Within ML-hybrid DFT (HSE06), Al3Ga3O23V2Y6 (P321) is found to have a predicted bandgap of 3.68 eV.